Estimates, from a fitted model

# ML-estimated specific electrical resistance [μΩ cm]; ML-estimated atomic volume Ω [Å³/atom]
TiCu2Pt3 (space group P4mm) | 25.3 14.0
La0.6Tb0.4As | 162 27
CoFe5Ge2 | 63 12.0
RbPd0.7Ni1.3Se2 | 172 23
CaP12Ru4 | 724 15.2
ZrAs1.16S0.84 | 158 18.7
GeNi2 (space group P6_3/mmc) | 35.3 11.6
Al3CeRh | 78 18.6
CGaTaV | 36.7 13.0
C4HfTaTiZr | 42.1 11.8
Ni3Sn2Se2 | 46.3 17.3
La11Si9Pd4 | 204 25
AlAsTi | 106 16.6
B6Co21Tm2 | 68 10.6
Ti17Te15 | 255 21
As2CaRh2 | 59 17.6